All results below come from a machine-learned surrogate that estimates what the named method would give; none is a calculation or measurement. Some random noise has been added.

Estimated interface segregation energy (lowest-energy interface site minus semiconductor bulk site) for an interface between V3Ge and Ge(110) containing interstitial Co (remark: an idealized interface) (surrogate r2SCAN): -2.4 eV.
System: the Mg(0001)/LiF(110) stack with a sheet density of 1.2e15 O atoms per cm² between the layers (remark: not checked against measurements); functional: surrogate r2SCAN; relaxed film-substrate work of separation: 1.4 J m-2.
Q: What is the surrogate r2SCAN interface segregation energy (referenced to the dopant inside the semiconductor, negative if the best interface site attracts it) for a single Li interstitial placed at the V2C-on-Si(001) interface (remark: an idealized interface)? A: -0.7 eV.
Using surrogate r²SCAN+rVV10, we find that the relaxed separation energy per unit area for Sr-terminated SrHfO3(101) covered first with 1.1e15 atoms/cm² of N and then with Ta(110) (remark: this method failed a lab check: a work of adhesion's change between two substrates) is 1.60 J m-2.
In this work, the film-substrate work of separation (including relaxation, with the impurity remaining on the surface where it is more stable) for Sb(0001) on Hf-terminated HfB2(0001) with Cl impurities at 4.9e14 cm⁻² where the two meet (remark: this method has passed no lab check, and failed one on pairs that react) at the surrogate r²SCAN+rVV10 level is 0.7 J m-2.
For the E_bind (positive if bound) for neutral defects for a sulfur-site vacancy neighboring an interstitial fluorine atom in zinc blende ZnS (F-43m), the surrogate HSE06 value is about 5.3 eV.
The interface segregation energy (referenced to the dopant inside the semiconductor, negative if the best interface site attracts it) that surrogate r2SCAN assigns to an interface between HfTiO4 and Si(001) containing an interstitial S atom (remark: an idealized interface; a learned potential made the glass) is -1.8 eV.
Note that the surrogate r2SCAN dopant segregation energy (best interface site relative to the semiconductor interior, negative if the interface is preferred) for an interstitial B atom at the interface between Mg (hcp) and SiGe(001) (remark: an idealized interface) is -3.8 eV.
With exchange and correlation described by surrogate r2SCAN, the segregation energy per atom (most stable interface position minus a position inside the semiconductor) for a single Pd interstitial at the interface between RhGe and SiGe(110) (remark: an idealized interface) is about -1.23 eV.
This section concerns Cu(001) on TiN(001) with Cr at a coverage of 0.15 ML trapped beneath the film (remark: this method has passed no lab check, and failed one on pairs that react), whose relaxed separation work in surrogate r²SCAN+rVV10 is about 2.1 J m-2.
Evaluating the segregation energy (dopant energy at the best interface site minus that inside the semiconductor) for H at an interstitial site at the interface between Ti2AlN and Si(110) (remark: an idealized interface) with surrogate r2SCAN gives about -2.0 eV.
Density functional theory with surrogate r2SCAN puts the best-site segregation energy for one Cl atom in an interstitial position at the interface that Si(001) forms with CaAl2 (relaxed from COD 1010450) (remark: an idealized interface) at -3.7 eV.
Question: For S at an interstitial site at the interface between Nb (bcc) and Si(110) (remark: an idealized interface), what is the dopant segregation energy (best interface site relative to the semiconductor interior, negative if the interface is preferred) in surrogate r2SCAN? Answer: -2.02 eV.
